- Cd3Pd4 [I4/mmm]: ML-DFT-r2SCAN Im ε_inter at ħω = 1 eV 22.3
- YZn8 [I4/mmm]: ML-DFT-r2SCAN Im ε_inter at ħω = 1 eV 68
- TaIrGa [I4mm]: ML-DFT-r2SCAN Im ε_inter at ħω = 1 eV 16.0
- ZnGaAl5 [P4/mmm]: ML-DFT-r2SCAN Im ε_inter at ħω = 1 eV 48.0
- Ca4Sc3Ga9Ag5Pt3 [C2/m]: ML-DFT-r2SCAN Im ε_inter at ħω = 1 eV 35.7
- Hf3Ru3Ge2Si [P-62m]: ML-DFT-r2SCAN Im ε_inter at ħω = 1 eV 15.5
- CaAu6Zn6 [P6/mmm]: ML-DFT-r2SCAN Im ε_inter at ħω = 1 eV 57
- Zr3Cu2Al9 [Immm]: ML-DFT-r2SCAN Im ε_inter at ħω = 1 eV 38.3
- GeNi4Si6 [I-42m]: ML-DFT-r2SCAN Im ε_inter at ħω = 1 eV 26.3
- Ba2Ir3TeSn4 [P-4m2]: ML-DFT-r2SCAN Im ε_inter at ħω = 1 eV 30.8
- Sc8GeP3S3 [R-3m]: ML-r2SCAN+rVV10 Im ε_inter at ħω = 1 eV 11.7
- MgCo2Sn2 [P3]: ML-DFT-r2SCAN Im ε_inter at ħω = 1 eV 27.8
- Sr2ZrZn7 [P-4m2]: ML-DFT-r2SCAN Im ε_inter at ħω = 1 eV 38.0
- ZrMnCr3Sn3Au24 [C2/m]: ML-DFT-r2SCAN Im ε_inter at ħω = 1 eV 52.0
- Ni2AlGe3 [P-4m2]: ML-DFT-r2SCAN Im ε_inter at ħω = 1 eV 19.8
- TlPbBi [Imm2]: ML-DFT-r2SCAN Im ε_inter at ħω = 1 eV 53.2
- La2Cu2AsO2W [P4mm]: ML-DFT-r2SCAN Im ε_inter at ħω = 1 eV 6.2
- Sr6Al48Ni2Rh21 [P-6]: ML-DFT-r2SCAN Im ε_inter at ħω = 1 eV 33.7
- Mn3P [P-3m1]: ML-DFT-r2SCAN Im ε_inter at ħω = 1 eV 33.7
- Ca15Mg2Ga7SnGe15 [P21/m]: ML-DFT-r2SCAN Im ε_inter at ħω = 1 eV 14.9
- Ce3Zr2Fe2Sn8 [P6/mmm]: ML-DFT-r2SCAN Im ε_inter at ħω = 1 eV 32.4
- Ca3Ti4Ga4 [I-43m]: ML-DFT-r2SCAN Im ε_inter at ħω = 1 eV 31.7
- SrAgSn3 [P21/c]: ML-DFT-r2SCAN Im ε_inter at ħω = 1 eV 36.3
- Ca3YAl16Zn20 [I-43m]: ML-DFT-r2SCAN Im ε_inter at ħω = 1 eV 73